Provenance: each value below was estimated by a machine-learned model emulating the named method, and none was calculated or measured. Some random noise has been added.

In the case of a pair of adjacent defects in anatase TiO2 comprising F at an interstitial site and a single Cu interstitial, the pair stabilization energy (energy saved by combining two neutral defects into a neutral complex) from ML-HSE06 is 2.85 eV.
Note on the Cl-on-O substitution paired with one vanadium atom in an interstitial position at nearest-neighbour distance in ZrO2: pair binding strength (energy by which the neutral pair lies below its separate neutral constituents) with ML-HSE06 is about -0.60 eV.
If ML-HSE06 is used for monolayer MoTe2 with an extra Sc atom on the monolayer sitting right next to a single O atom replacing Mo, the resulting pair binding energy (energy of the isolated neutral defects minus that of the neutral pair) is about 3.4 eV.
For the binding energy (cost of moving the two defects far apart, all species neutral) for an extra N atom between lattice sites adjacent to Cr substituting for Sc in Sc2O3 (Ia-3), the ML-HSE06 value is 2.22 eV.
Estimated binding energy (energy released when two neutral defects form a neutral pair) for one B atom in an interstitial position and a single vanadium interstitial in adjacent positions in the Ga2O3 (C2/m) lattice (ML-HSE06): about -0.8 eV.
For the defect-defect binding energy of F substituting for O paired with Al at a site normally held by Sn at nearest-neighbour distance in SnO (P4/nmm) (remark: all defects neutral), ML-HSE06 yields 1.3 eV.
The short answer is that the ML-HSE06 neutral-pair binding energy for Sb substituting for Se next to one Cu atom in an interstitial position in bulk 2H-WSe2 is 1.6 eV.
We consider the Ti_i defect and the Si-on-As substitution on neighbouring sites in GaAs (F-43m) (remark: all defects neutral), for which the ML-HSE06 pairwise binding energy is about 2.25 eV.
For the 1NN complex of S occupying one O site with the H-on-O substitution in ZrO2 (P21/c), the binding energy (drop in energy from two distant neutral defects to one neutral pair) expected from ML-HSE06 is about 0.4 eV.
If ML-HSE06 is used for Na on the Ce sublattice adjacent to one Pd atom in place of a host Ce atom in CeO2 (Fm-3m), the resulting binding energy (cost of moving the two defects far apart, all species neutral) is about -0.1 eV.
The ML-HSE06 number for the association energy (energy released on pairing, with all species neutral) of TiO2 (I41/amd) containing N occupying one O site and the F_i defect as nearest neighbours is 0.45 eV.
We report the ML-HSE06 neutral-pair binding energy (positive when the pair is more stable than its separate neutral parts) for the F interstitial next to interstitial Zn in In0.5Ga0.5As, with In and Ga in alternate (001) planes (the real alloy is mostly random) as 0.95 eV.
As for one Si atom in place of a host Al atom immediately neighbouring Ge occupying one Al site in wurtzite AlN, the neutral-state binding energy with ML-HSE06 comes out at about 1.1 eV.
If you need the defect binding energy (pair and separate parts all uncharged, positive means bound) for the 1NN complex of the Zn_Zr substitutional defect with As on the Zr sublattice in ZrO2, ML-HSE06 gives about 4.3 eV.
Based on ML-HSE06, the pairwise binding energy for the 1NN complex of the P-on-Sn substitution with C substituting for O in SnO (remark: all defects neutral) is estimated at 1.3 eV.
The ML-HSE06 data give the defect binding energy (pair and separate parts all uncharged, positive means bound) for substitutional Na on the Zr site and an extra Zr atom between lattice sites in adjacent positions in the HfZrO4 (Pc) lattice as about 9.81 eV.
For Bi substituting for O and substitutional Bi on the O site on neighbouring sites in α-Al2O3, the neutral-pair binding energy (positive when the pair is more stable than its separate neutral parts) expected from ML-HSE06 is 1.9 eV.
